Estimated by a model fitted to DFT

With ML-estimated r²SCAN, we obtain for Cu migration by the interstitial mechanism in HfZrO4 (space group Pc) (ordered ferroelectric, charge +1) a migration barrier of 1.22 eV.
With surrogate r²SCAN, we obtain for Cl_i migration in SiC (space group P63mc) (4H, q = +3) a migration barrier of 2.24 eV.
With ML-estimated r²SCAN, we obtain for Cu_i migration in Si2N2O (space group Cmc21) (orthorhombic, q = -1) a migration barrier of 0.42 eV.
Calculations on Co-vacancy-assisted migration of Co-site Te in Co (space group P63/mmc) (hcp) with ML-estimated r²SCAN yield a migration barrier of 0.96 eV.